Machine-learning estimates, not calculations

compound; symmetry; case; method; remark; result
bixbyite Y2O3; -; complex of a beryllium atom at an interstitial site and an Y_i interstitial; estimated HSE06; -; binding energy of the pair in charge state 0 0.78 eV
GaP; F-43m; diffusing F interstitials, q = +1, zinc-blende; ML-estimated r2SCAN; -; migration barrier 1.52 eV
monoclinic HfO2; P21/c; N atom occupying an O site paired with a N atom at an interstitial site; ML-predicted HSE06; -; fixed-charge binding energy (q = +4) 0.96 eV
4H-SiC; P63mc; K_i defect directly beside substitutional Si on the C site; ML-predicted HSE06; -; binding energy (attraction positive) for Si_C(+1) + K_i(+1) → Si_C–K_i(+2) -0.03 eV
ZrSiO4; I41/amd; S_O substitutional defect with Nb at a site normally held by Si as its nearest neighbour; estimated HSE06; -; complex binding energy, Nb_Si(+1) + S_O(+4) → Nb_Si–S_O(+5) -0.53 eV
beta-Si3N4; P63/m; complex of one Sr atom in place of a host Si atom and a single O interstitial at nearest-neighbour separation; ML-estimated HSE06; -; complex binding energy with E_F at mid-gap 0.47 eV
2H-WSe2; P63/mmc; nearest-neighbour pair of Al occupying one W site and Na at a site normally held by W; ML-predicted HSE06; shallow levels aren't counted; transition level for -2/-3 relative to the VBM 1.05 eV
bulk 2H-WS2; -; Be on W's site next to La on W's site; ML-HSE06; -; binding energy of the pair in charge state -2 1.19 eV
ZnSe; F-43m; As on Se moving with a neighbouring V_Se in the +1 charge state, zinc-blende; surrogate HSE06; -; diffusion barrier 1.74 eV
bulk hexagonal BN; -; Mn occupying one B site adjacent to the C-on-N substitution; surrogate HSE06; -; complex binding energy with E_F at mid-gap 1.21 eV
alpha-quartz SiO2; P3221; C on Si's site next to interstitial Cr; estimated HSE06; -; binding energy (positive if they attract) (C_Si(0) + Cr_i(-1) → C_Si–Cr_i(-1)) 2.22 eV
quartz-type GeO2; -; F at a site normally held by O directly beside Cr at an interstitial site; ML-HSE06; shallow levels aren't counted; location of ε(0/-1) above the valence band edge 5.07 eV